Crystal & Method & Remark & Result \\
\hline
β-(AlxGa1−x)2O3 (x = 0.125)–β-Al1.25In0.25Ga0.5O3 heterointerface on a (−201) β-Al0.75Ga1.25O3 substrate & an ML model of a dielectric-dependent hybrid+SOC & this method failed a lab check & conduction band offset Ec(β-Al1.25In0.25Ga0.5O3) − Ec(β-Al0.25Ga1.75O3) 0.58 eV \\
BaTiO3–KxAg1−xNbO3 (x = 0.5) heterointerface on a (001) K0.5Ag0.5TaO3 substrate & an ML model of a dielectric-dependent hybrid+SOC & this method failed a lab check & conduction band offset Ec(K0.5Ag0.5NbO3) − Ec(BaTiO3) -0.39 eV \\
LaxBi1−xAlO3 (x = 0.5)–LaAlO3 heterointerface on a (001) NaTa0.75Nb0.25O3 substrate & an ML model of a dielectric-dependent hybrid+SOC & this method failed a lab check & conduction band offset Ec(LaAlO3) − Ec(La0.5Bi0.5AlO3) 1.07 eV \\
LaxY1−xInO3 (x = 0.5)–LaInO3 heterointerface on a (001) KTaO3 substrate & an ML model of a dielectric-dependent hybrid+SOC & this method failed a lab check & conduction band offset Ec(LaInO3) − Ec(La0.5Y0.5InO3) 0.11 eV \\
BaxSr1−xZrO3 (x = 0.5)–KTaxNb1−xO3 (x = 0.5) heterointerface on a (001) SrHf0.5Sn0.5O3 substrate & an ML model of a dielectric-dependent hybrid+SOC & this method failed a lab check & conduction band offset Ec(KTa0.5Nb0.5O3) − Ec(Ba0.5Sr0.5ZrO3) -1.94 eV \\
β-Al0.75In0.5Ga0.75O3–β-(InxGa1−x)2O3 (x = 0.125) heterointerface on a (010) β-Ga2O3 substrate & an ML model of a dielectric-dependent hybrid+SOC & this method failed a lab check & conduction band offset Ec(β-In0.25Ga1.75O3) − Ec(β-Al0.75In0.5Ga0.75O3) -0.19 eV \\
β-Al1.25In0.5Ga0.25O3/β-In0.5Ga1.5O3 on β-AlGaO3(001) & an ML model of a dielectric-dependent hybrid+SOC & this method failed a lab check & conduction band offset Ec(β-In0.5Ga1.5O3) − Ec(β-Al1.25In0.5Ga0.25O3) -0.79 eV \\
Sr0.5Pb0.5Zr0.5Sn0.5O3–KNbO3 heterointerface on a (001) AgTa0.25Nb0.75O3 substrate & an ML model of a dielectric-dependent hybrid+SOC & this method failed a lab check & conduction band offset Ec(KNbO3) − Ec(Sr0.5Pb0.5Zr0.5Sn0.5O3) -2.07 eV \\
SrHfO3–CaHfO3 heterointerface on a (001) LaAl0.5Ga0.5O3 substrate & an ML model of a dielectric-dependent hybrid+SOC & this method failed a lab check & conduction band offset Ec(CaHfO3) − Ec(SrHfO3) 0.48 eV \\
BaxPb1−xHfO3 (x = 0.5)–SrxPb1−xSnO3 (x = 0.5) heterointerface on a (001) BaSn0.5Ge0.5O3 substrate & an ML model of a dielectric-dependent hybrid+SOC & this method failed a lab check & conduction band offset Ec(Sr0.5Pb0.5SnO3) − Ec(Ba0.5Pb0.5HfO3) -0.92 eV \\
β-(AlxGa1−x)2O3 (x = 0.375)–β-(AlxGa1−x)2O3 (x = 0.625) heterointerface on a (001) β-Al0.5Ga1.5O3 substrate & an ML model of a dielectric-dependent hybrid+SOC & this method failed a lab check & conduction band offset Ec(β-Al1.25Ga0.75O3) − Ec(β-Al0.75Ga1.25O3) 0.48 eV \\
LaxBi1−xScO3 (x = 0.5)–NaTaO3 heterointerface on a (001) Ba0.5Pb0.5SnO3 substrate & an ML model of a dielectric-dependent hybrid+SOC & this method failed a lab check & conduction band offset Ec(NaTaO3) − Ec(La0.5Bi0.5ScO3) -0.52 eV \\
Ba0.5Pb0.5Zr0.25Ti0.75O3/KTa0.5Nb0.5O3 on PbTiO3(001) & an ML model of a dielectric-dependent hybrid+SOC & this method failed a lab check & conduction band offset Ec(KTa0.5Nb0.5O3) − Ec(Ba0.5Pb0.5Zr0.25Ti0.75O3) -0.18 eV \\
LaLuO3–CaxPb1−xHfO3 (x = 0.5) heterointerface on a (001) PbZrO3 substrate & an ML model of a dielectric-dependent hybrid+SOC & this method failed a lab check & conduction band offset Ec(Ca0.5Pb0.5HfO3) − Ec(LaLuO3) -1.71 eV \\
PbTixGe1−xO3 (x = 0.25)–LaAlxSc1−xO3 (x = 0.5) heterointerface on a (001) K0.5Ag0.5NbO3 substrate & an ML model of a dielectric-dependent hybrid+SOC & this method failed a lab check & conduction band offset Ec(LaAl0.5Sc0.5O3) − Ec(PbTi0.25Ge0.75O3) 2.75 eV \\
Sr0.5Pb0.5SnO3/Ca0.5Pb0.5Zr0.5Hf0.5O3 on Ba0.5Pb0.5SnO3(001) & an ML model of a dielectric-dependent hybrid+SOC & this method failed a lab check & conduction band offset Ec(Ca0.5Pb0.5Zr0.5Hf0.5O3) − Ec(Sr0.5Pb0.5SnO3) 1.87 eV \\